In place of calculations or measurements, all entries below give a machine-learned model's estimate of what the named method would yield. Some random noise has been added.

ML-estimated r2SCAN+rVV10 | the Na(110)/Al2O3(0001) (corundum structure) stack with Mn impurities at 6.1e14 cm⁻² between the layers (remark: this method failed a lab check: a work of adhesion's change between two substrates) | relaxed separation energy per unit area | 1.24 J/m²
For reference, the ML-estimated r2SCAN relaxed separation work (lower of the values for leaving the impurity on the film or on the substrate) for Au(111) deposited over 1.2e15 Cl atoms per square centimetre on BaWO4(001) (scheelite structure) (remark: not checked against measurements) is 0.1 J/m2.
When the Cu(111)/β-YF3-type YF3(010) interface after the addition of C at a coverage of 0.40 ML (remark: this method failed a lab check: a work of adhesion's change between two substrates) is treated with ML-estimated r2SCAN+rVV10, the interfacial work of separation (both surfaces relaxed, impurity retained by the one that binds it more strongly) is 0.3 J/m².
We consider a film of Al(111) on TaB(101) (CrB structure) with N at a coverage of 0.29 ML at the interface (remark: this method has passed no lab check, and failed one on pairs that react), for which the ML-estimated r2SCAN+rVV10 interfacial work of separation is 2.8 J/m².
The ML-estimated r2SCAN+rVV10 separation energy per unit area (after relaxation, impurity kept on the side that minimizes the energy) for a layer of Nb(110) on a substrate of TiAl-ended antiperovskite-type Ti3AlC(111) with 4.4e14 atoms/cm² of B sandwiched between them (remark: this method has passed no lab check, and failed one on pairs that react) is 4.8 J/m².
